Estimated by a model fitted to DFT

When tetragonal In(101) on a tetragonal Ta<sub>2</sub>Si(101) substrate is calculated with surrogate r2SCAN+rVV10, the work of separation is 2.4 J/m².